Estimated by a model fitted to DFT

Crystal	Method	Remark	Result
TiN (001) coating on N-terminated MoN (11−20)	ML-r²SCAN+rVV10	this method has passed no lab check, and failed one on pairs that react	work of interfacial separation per unit area 1.65 J m-2
HfRu (110)/Ni2In3 (01-11) stack	ML-r²SCAN+rVV10	-	interface separation energy 2.71 J m-2
Cu2CdSiTe4 (001)/BeO2H2 (011) stack	ML-r²SCAN+rVV10	-	interface separation energy 0.35 J m-2
Ni(111) on TiSi-ended Ti5Si3(0001) (Mn5Si3 structure)	ML-r²SCAN+rVV10	this method has passed no lab check, and failed one on pairs that react	work of interfacial separation per unit area 4.3 J m-2
MgI2 (01-11)/BaBr2 (001) stack	ML-r²SCAN+rVV10	-	interface separation energy 0.29 J m-2
ScN (100)/cubic ZnS (110) stack	ML-r²SCAN+rVV10	-	interface separation energy 0.54 J m-2
Zr3AlN (001)/RuP2 (010) stack	ML-r²SCAN+rVV10	this method failed a lab check: work of separation	interface separation energy 2.91 J m-2
TaTe2 (20-1)/NbTe2 (20-1) stack	ML-r²SCAN+rVV10	-	interface separation energy 0.43 J m-2
Mo2C (010)/YZn (110) stack	ML-r²SCAN+rVV10	-	interface separation energy 3.74 J m-2
Mo2C (010)/Ho (0001) stack	ML-r²SCAN+rVV10	-	interface separation energy 4.01 J m-2
LiPd (10-10)/CuBSe2 (101) stack	ML-r²SCAN+rVV10	this method failed a lab check: work of separation	interface separation energy 1.82 J m-2
LaBi (100)/TaRu (111) stack	ML-r²SCAN+rVV10	-	interface separation energy 2.33 J m-2